Estimates for ideal, clean interfaces

Task: estimate the ML-estimated r²SCAN+rVV10 result for Mg(0001) (P6<sub>3</sub>/mmc) on Ag(110) (Fm-3m).
Answer: work of interfacial separation 1.78 J m⁻²

Task: estimate the ML-estimated r²SCAN+rVV10 result for Fm-3m Co2MnSi(111) on Fm-3m Cs2TeBr6(111) (remark: this method failed a lab check: work of separation).
Answer: work of interfacial separation 1.09 J m⁻²

Q: What does ML-estimated r²SCAN+rVV10 give for NiSb(10-10) (P6<sub>3</sub>/mmc) on Co(111) (Fm-3m)?
A: The work of interfacial separation is 2.08 J m⁻².

Task: estimate the ML-estimated r²SCAN+rVV10 result for R-3m NaYS2(0001) on P-3m1 MgAl2C2(0001).
Answer: work of interfacial separation 0.3 J m⁻²

Q: What does ML-estimated r²SCAN+rVV10 give for Fm-3m Ag(110) on Immm RbO(013) (remark: this method failed a lab check: work of separation)?
A: The work of interfacial separation is 0.38 J m⁻².

Task: estimate the ML-estimated r²SCAN+rVV10 result for InGaSb<sub>2</sub>(112) (P-4m2) [zincblende (110)] on C(110) (Fd-3m).
Answer: work of interfacial separation 2.59 J m⁻²

Task: estimate the ML-estimated r²SCAN+rVV10 result for Cr(110) (Im-3m) on IrAs<sub>3</sub>(110) (Im-3) (remark: this method failed a lab check: work of separation).
Answer: work of interfacial separation 3.03 J m⁻²

Task: estimate the ML-estimated r²SCAN+rVV10 result for WTe<sub>2</sub>(001) (Pmn2<sub>1</sub>) on CaO<sub>2</sub>H<sub>2</sub>(0001) (P-3m1) (remark: this method failed a lab check: work of separation).
Answer: work of interfacial separation 0.24 J m⁻²

Task: estimate the ML-estimated r²SCAN+rVV10 result for Co(0001) (P6<sub>3</sub>/mmc) on Ba<sub>2</sub>CaWO<sub>6</sub>(110) (I4/m) (remark: this method failed a lab check: work of separation).
Answer: work of interfacial separation 1.14 J m⁻²

Q: What does ML-estimated r²SCAN+rVV10 give for F-43m ScNiBi(100) on Ima2 Ba2In2O5(100)?
A: The work of interfacial separation is 3.2 J m⁻².

Q: What does ML-estimated r²SCAN+rVV10 give for P-6m2 NbN(10-12) on P6/mmm NbAu2(11-20)?
A: The work of interfacial separation is 3.85 J m⁻².

Task: estimate the ML-estimated r²SCAN+rVV10 result for Pb(111) on Zr-ended ZrB2(0001) (aluminium diboride structure) (remark: this method has passed no lab check, and failed one on pairs that react).
Answer: work of separation (WoS) 2.59 J m⁻²

Task: estimate the ML-estimated r²SCAN+rVV10 result for Pbam Y4C5(100) on Pm-3n W(111).
Answer: work of interfacial separation 2.76 J m⁻²

Q: What does ML-estimated r²SCAN+rVV10 give for Cmcm TaB(010) on Fm-3m NbN(100)?
A: The work of interfacial separation is 5.93 J m⁻².

Task: estimate the ML-estimated r²SCAN+rVV10 result for NbTe<sub>4</sub>(111) (P4/mcc) on AgI(111)A (F-43m) (remark: this method failed a lab check: work of separation).
Answer: work of interfacial separation 0.67 J m⁻²

Q: What does ML-estimated r²SCAN+rVV10 give for Co<sub>2</sub>FeAl(111) (Fm-3m) on NiSb(0001) (P6<sub>3</sub>/mmc)?
A: The work of interfacial separation is 4.94 J m⁻².